Surrogate-model predictions

germanium, complex of phosphorus replacing a germanium atom and sulfur on the germanium site by ML-estimated HSE06 → binding energy (Fermi level at the conduction band's bottom) 0.94 eV
wurtzite AlN [P63mc], complex of In replacing an Al atom and a vacant N site by ML-HSE06 → binding energy with pair and constituents neutral 1.17 eV
polar orthorhombic HfO2, Se interstitial in charge state +6 by ML-estimated HSE06 → migration barrier 2.32 eV
Si2N2O [Cmc21], Cu_i carrying total charge +2, orthorhombic by ML-estimated r2SCAN → migration energy 0.39 eV
SiGe, ordered as zinc blende (the real alloy is random), Ga on Si's site next to Sc on Si's site by surrogate HSE06 (remark: shallow levels aren't counted) → ε(-1/-2) − E_V 0.24 eV
Si-I, complex of indium at a silicon site and a Mn_i interstitial by estimated HSE06 → binding energy of the neutral pair 1.54 eV
GaN [P63mc], 0 state of Mo(Ga) diffusing via V(Ga), wurtzite by ML-estimated r2SCAN → rate-limiting migration barrier 2.76 eV
theta-Al2O3, Hf-on-Al substitution paired with Ca occupying one Al site at nearest-neighbour distance by surrogate HSE06 → pair binding energy at total charge -1 0.22 eV